Every entry in this file is a machine-learned estimate of what the listed functional would return, not a calculated or measured result. Some random noise has been added.

Next is an interface between Cr and Ge(001) containing one Ta atom in an interstitial position (remark: an idealized interface), where ML-predicted r2SCAN puts the interfacial segregation energy (energy at the preferred interface site, taking the semiconductor interior as zero) at -3.65 eV.
The value we adopt for the ML-predicted r2SCAN interfacial segregation energy (energy at the preferred interface site, taking the semiconductor interior as zero) of Sc at an interstitial site at the interface between Zr (hcp) and Ge(001) (remark: an idealized interface) is -3.5 eV.
The ML-predicted r2SCAN number for the bulk-to-interface segregation energy of Bi substituting for Si in the interfacial region of Y2C (relaxed from COD 1531888)/Si(001) (remark: an idealized interface) is -0.9 eV.
According to ML-predicted r2SCAN, the segregation energy (final minus initial energy as the dopant leaves the semiconductor interior for the best interface site) for P occupying one Si site at the interface of amorphous Ti0.8B0.2O1.63N0.18 on SiGe(001) (remark: an idealized interface; a learned potential made the glass) equals -0.4 eV.
Note that the ML-predicted r2SCAN solute segregation energy (energy with the dopant at its preferred interface site less that with it in the semiconductor) for substitutional In at the Si(110) face beneath a layer of Zr3Au (relaxed from COD 1510331) (remark: an idealized interface) is -1.71 eV.
The predicted dopant segregation energy for As on a host lattice site at an interface site in the Pd (fcc)/Si(110) stack (remark: an idealized interface), using ML-predicted r2SCAN, is -1.41 eV.
The ML-predicted r2SCAN result for the segregation energy (best interface site versus semiconductor bulk, negative values favour pile-up) of NiSi2 (fluorite type) on Ge(111) with interstitial H at the interface (remark: an idealized interface) is -0.9 eV.
For Zr2Si (relaxed from COD 2310931) on SiGe(110) with one Bi atom in place of a host Si atom at the interface (remark: an idealized interface), ML-predicted r2SCAN gives the segregation energy as -1.8 eV.
ML-predicted r2SCAN interfacial dopant segregation energy for one Sc atom in an interstitial position at the interface of Ir (fcc) on Si(111) (remark: an idealized interface): -3.5 eV.
The ML-predicted r2SCAN value of the segregation energy (minimum dopant energy over interface sites minus its energy within the semiconductor) for an interstitial Zn atom at the Ta2AlC (MAX phase)/Si(111) interface (remark: an idealized interface) is about -1.42 eV.
